These calculated values have been blurred a little, so none is exact.

According to approximate HSE, the metastable transition level below conduction band (0/-1) for Hf on In's site next to a vacancy of In in InGaZnO4 (P2/m, an ordered alloy) (remark: Hf_In–v_In can rearrange into a lower defect) equals about 2.34 eV.
Evaluating the segregation energy at the deepest site for Ta with Hf in solid solution (800 K) with approximate r²SCAN gives -0.4 eV.
[approximate HSE] The segregation energy (from the interior of In0.5Ga0.5P) for Si substituting for Al, Ga or In at the In$_{0.5}$Al$_{0.5}$P/In$_{0.5}$Ga$_{0.5}$P(001) interface (1.55×10¹⁴ cm⁻²) is about -0.03 eV.
The binding energy (positive if they attract) (between neutral defects) obtained with approximate HSE for the Hf$_\text{Si}$–Hf$_\text{Si}$ complex in beta-trisilicon tetranitride (P6$_3$/m, #176) is 0.23 eV.
With exchange and correlation described by approximate r²SCAN, the upper bound on the migration barrier (in all three dimensions) for vacancy-mediated C diffusion on the O sublattice in wurtzite beryllium monoxide (P6$_3$mc, #186, -2 charge state) (remark: At the highest saddle the closed shell isn't the lowest electronic state) is 5.6 eV.
For C on Si's site next to Ga on Si's site in 4H-SiC (P63mc), the binding energy (positive if they attract) (between neutral defects) expected from approximate HSE is 0.55 eV.
Turning to the C$_\text{Si}$–V$_\text{Si}$ complex in beta-trisilicon tetranitride (P6$_3$/m, #176) (remark: C_Si–v_Si can rearrange into a lower defect; v_Si can rearrange into a lower defect), the approximate HSE binding energy (positive if they attract) (between neutral defects) amounts to 2.5 eV.
Result for vacancy-mediated N diffusion on the O sublattice in anatase titanium(IV) oxide (I4$_1$/amd, #141, +1 charge state) (remark: The lowest form's or the saddle's largest moves, in the smaller cell and then in HSE06, add up to over 0.8 Å, so HSE06's value is less sure), approximate r²SCAN level, migration barrier (along [0 1 0]): 1.63 eV.
In the approximate HSE description of the C$_\text{O}$–Hf$_\text{Si}$ complex in quartz (silicon(IV) oxide) (P3$_2$21, #154), the binding energy (positive if they attract) (between neutral defects) is -0.47 eV.
Approximate r²SCAN | Ti with B in solid solution (800 K) | free energy of segregation to grain boundaries | -0.2 eV
Here the work of separation for zircon-type ZrSiO$_4$(110) covered by cubic ScAl$_3$(100) (remark: this method failed a lab check: work of separation) is given by approximate r2SCAN+rVV10 as 1.3 J/m².
In the case of He$_\text{i}$ diffusion in WC-type tantalum(III) nitride (P$\bar{6}$m2, #187), the upper bound on the migration barrier (in all three dimensions) from approximate r²SCAN is about 2.38 eV.
The predicted binding energy (positive if they attract) (between neutral defects) for the Si$_\text{Ge}$–F$_\text{i}$ complex in germanium, using approximate HSE, is about 0.1 eV.
Property: free energy of segregation to grain boundaries; system: Al with Sn in solid solution (600 K); approximate r²SCAN value: about -0.9 eV.
Note that the approximate dielectric-dependent hybrid + SOC hole barrier from the first layer into the second for the Ca$_{0.5}$Sr$_{0.5}$HfO$_3$/KNbO$_3$ interface, pseudomorphic on AgTa$_{0.25}$Nb$_{0.75}$O$_3$(001) is -0.2 eV.
Our approximate r²SCAN estimate of the binding energy (positive if they attract) (Al_Si(-1) + v_Si(-1) → Al_Si–v_Si(-2)) for Al on Si's site next to a vacancy of Si in 3C-SiC (F-43m) (remark: Al_Si–v_Si can rearrange into a lower defect; v_Si can rearrange into a lower defect) is -0.3 eV.
The approximate r²SCAN number for the segregation energy (from the interior of Si) of B_Ge or B_Si at the Si$_{0.5}$Ge$_{0.5}$/Si(111) interface (0.65×10¹⁴ cm⁻²) (remark: the alloy is an ordered stand-in) is about -0.23 eV.
Question: For Se replacing As at the interface between In$_{0.25}$Ga$_{0.75}$As and the GaAs(001) substrate (1.56×10¹⁴ cm⁻²), what is the energy relative to the main interface site (in place of As, in the interior of In0.25Ga0.75As) in approximate HSE? Answer: -0.07 eV.
